ZrSe$_{3}$(001) covered by TaS$_{2}$(0001) was studied in ML-r2SCAN+rVV10 (remark: this method failed a lab check), where its work of separation W$_{sep}$ equals 0.30 J/m².

Within ML-r2SCAN+rVV10, TaC(100) covered by Nb$_{2}$AlC(0001) (remark: this method failed a lab check) is found to have a work of separation W$_{sep}$ of 4.01 J/m².

P-62m TaN(11-20) on P63/mmc MoS2(0001) was studied in ML-r2SCAN+rVV10 (remark: this method failed a lab check), where its work of separation W$_{sep}$ equals 0.38 J/m².

CdTe(110) covered by Sr$_{3}$GeO(010) was studied in ML-r2SCAN+rVV10 (remark: this method failed a lab check), where its work of separation W$_{sep}$ equals 1.11 J/m².

AgCu$_{2}$PS$_{4}$(010) covered by Ag(100) was studied in ML-r2SCAN+rVV10 (remark: this method failed a lab check), where its work of separation W$_{sep}$ equals 0.86 J/m².

Pb$_{2}$ZrTiO$_{6}$(110) [perovskite (100)] covered by CaAl$_{4}$O$_{7}$(100) was studied in ML-r2SCAN+rVV10 (remark: this method failed a lab check), where its work of separation W$_{sep}$ equals 1.66 J/m².

Within ML-r2SCAN+rVV10, MgIn$_{2}$S$_{4}$(100) covered by ZnSiN$_{2}$(010) (remark: this method failed a lab check) is found to have a work of separation W$_{sep}$ of 1.17 J/m².

Within ML-r2SCAN+rVV10, cubic BN(111)B covered by Si$_{3}$Ge(112) [diamond structure (110)] (remark: this method failed a lab check) is found to have a work of separation W$_{sep}$ of 2.33 J/m².